NbZrK2As3O11 (I-4) was studied in ML-r²SCANh, where its electronic permittivity equals 3.38.

Within ML-r²SCAN and r²SCAN+rVV10, BaRb4I6 (R-3c) is found to have an electronic permittivity of 2.95.

InYBa2S5 (Cmc21) was studied in ML-r2SCAN meta-GGA, where its electronic permittivity equals 5.29.

Within ML-r²SCAN and r²SCAN+rVV10, Bi2Ba2O2S3 (C2/m) is found to have an electronic permittivity of 7.02.

Nb3Sr2KO10 (P4/mbm) was studied in ML-r2SCAN meta-GGA, where its electronic permittivity by r2SCAN equals 4.47.

Within ML-r2SCAN meta-GGA, Cs8AuIn10 (P4/nnc) is found to have an electronic permittivity by r2SCAN of 9.5.

Within ML-r2SCAN meta-GGA, PbY2O5 (Cmcm) is found to have an electronic permittivity by r2SCAN of 4.12.

VZr15Ca16O48 (P-1) was studied in ML-HSE06 hybrid DFT, where its electronic permittivity equals 3.95.

Within ML-r²SCAN and r²SCAN+rVV10, BiAl3Te3 (Cm) is found to have an electronic permittivity of 8.5.

Within ML-r2SCAN meta-GGA, magnesium orthosilicate (Fddd) is found to have an electronic permittivity of 2.77.

Within ML-r²SCAN+U and HSE06, NaZn2HP2O8 (P-1) is found to have an electronic permittivity of 2.39.

PtSe (P42/m) was studied in ML-r2SCAN meta-GGA, where its electronic permittivity equals 17.8.

LaNb3O9 (P321) was studied in ML-r2SCAN meta-GGA, where its electronic permittivity equals 5.66.

bismuth metasilicate (Pnma) was studied in ML-r2SCAN meta-GGA, where its electronic permittivity equals 4.62.

TaAl3As2O12 (P21/c) was studied in ML-HSE06 hybrid DFT, where its electronic permittivity equals 3.70.

Gd2O4 (P-1) was studied in ML-r2SCAN meta-GGA, where its electronic permittivity by r2SCAN equals 4.05.